YNi7O12 (space group Im-3), neutral O vacancy, O-rich / ML-r2SCAN+U / formation energy 1.92 eV
tetragonal Bi$_2$Mg$_2$Ba (space group I4/mmm), V$_\text{Bi}$[0], Bi-rich conditions / ML-r2SCAN+rVV10 / formation energy 2.62 eV
orthorhombic Mg$_3$Ca$_9$Ge$_{11}$ (space group Pnma), V$_\text{Ge}$[0], Ge-rich conditions / ML-r2SCAN meta-GGA / formation energy 1.19 eV
orthorhombic PdYGe$_2$ (space group Cmcm), V$_\text{Y}$[0], Y-rich conditions / ML-r2SCAN meta-GGA / formation energy 3.60 eV